Surrogate-model predictions

surrogate r2SCAN+rVV10 predicts that a film of bcc tungsten(110) on wolframite indium niobate (110) (remark: this method failed a lab check: work of separation) has an interfacial work of separation of 1.98 J/m^2. surrogate r2SCAN+rVV10 gives P-31m Ta2N(0001) on Pnma GdAlO3(110) (remark: this method failed a lab check: work of separation) an interfacial work of separation of 2.33 J/m^2. surrogate r2SCAN+rVV10 gives Pm-3m Cu3Au(111) on Fm-3m Co(110) an interfacial work of separation of 3.17 J/m^2. surrogate r2SCAN+rVV10 gives a film of orthorhombic lanthanum scandate (100) on orthorhombic lanthanum indate (100) an interfacial work of separation of 2.78 J/m^2. surrogate r2SCAN+rVV10 predicts that I41md NbAs(001) on I4/mcm TlInTe2(110) (remark: this method failed a lab check: work of separation) has an interfacial work of separation of 2.44 J/m^2. surrogate r2SCAN+rVV10 gives a film of cubic zinc gallate (111) on δ-ZnCl₂(110) an interfacial work of separation of 1.46 J/m^2. surrogate r2SCAN+rVV10 gives a titanium(0001)/indium tantalate (1̄11) stack (remark: this method failed a lab check: a work of adhesion's change between two substrates) an interfacial work of separation of 3.61 J/m^2. surrogate r2SCAN+rVV10 gives an iridium(111)/lanthanum hexaboride (111) stack (remark: this method has passed no lab check, and failed one on pairs that react) an interfacial work of separation of 3.33 J/m^2.